Neural-network predictions (not first-principles results):

Compound; Space group; Functional; Cohesive energy Ec [eV atom⁻¹]
AlSi3; I-42d, No. 122; ML-r2SCAN+rVV10; 4.38
Ba2Zn5GaSn3; R-3m, No. 166; ML-r²SCAN; 2.48
Mn9In14Si2Ge15; P4/nmm; ML-r²SCAN; 3.23
NbAu2; I4/mmm, No. 139; ML-r²SCAN; 4.53
InAgSb2P; Pna2_1, No. 33; ML-r²SCAN; 2.83
Zr2Ti3GeO12; Fdd2, No. 43; ML-r²SCAN; 6.72
Ti5MnRu6; Immm; ML-r²SCAN; 6.08
CuInUSeS2; Cmcm, No. 63; ML-r²SCAN; 4.40